Estimates, from a fitted model

For each compound: ML-estimated elastic stiffness constant C11 [GPa]; ML-estimated coefficient of thermal conductivity [W/mK]; ML-estimated T_m [K]; ML-estimated modulus of rigidity [GPa]
rubidium ytterbium arsenide (Rb6YbAs3), 30 0.72 987 7.6
CS, 7.0 7.1 217 2.69
zinc silicide (Zn3Si), 120 48 678 33.7
lithium gallium fluoride (LiGaF4), 100 4.9 947 35.3
KTa0.95V0.05O3, 390 9 2017 116
Mn2.925Sr0.0041Ca0.077Mg0.069Al1.9Si3O12, 310 3.7 1763 97
Cu2PtAu intermetallic, 220 150 1285 51
SrAl3 intermetallic, 90 21 1275 32.6
iron copper silicide (Fe3Cu4Si), 200 20 1234 60
Ni0.81Zn0.19 (Fm-3m), 230 78 1435 73
erbium ruthenium antimonide (ErRu4Sb12), 180 2.3 1400 52
Mo3As6.58W0.42, 290 9 1685 98
HoSi2Ni2C, 260 20 1748 78
InAsS4, 36 2.1 900 11.8
cubic Fe0.11Ni1.89 intermetallic (Fm-3m), 250 100 1662 84
cubic potassium strontium fluoride (KSrF3) (Pm-3m), 90 3.0 1374 22.6
gallium indium phosphide (Ga0.96In0.04P), 130 38 1570 53
MnZrNi2, 160 19 1500 46.5
rubidium strontium fluoride, 90 2.4 1373 21.8
Fe3.3Sn0.8Pb0.2 intermetallic, 170 11 1358 51
InGa2Sb3, 90 7.2 858 28.5
cubic CrNi intermetallic (Fm-3m), 280 43 1723 101
PbMg0.8Nb0.2O3, 190 2.2 1433 58
Ni0.08Au0.92 intermetallic, 200 120 1210 30.8
NbAlV, 250 12 1824 80
Pr3TaNbAlO11, 260 1.1 2025 76
rubidium sodium indium chloride (Rb2NaInCl6), 38 0.9 912 11.4
CeIn5Ni0.2Rh0.8 intermetallic, 140 32 1371 40.6
Ni0.63Cr0.37 intermetallic, 290 35 1606 100
ordered Sn0.5Si0.5O2, 250 20 1794 78
praseodymium nickel phosphide (PrNi4P12), 240 7.7 1386 84
magnesium lead oxide (MgPbO3), 250 6.4 1658 67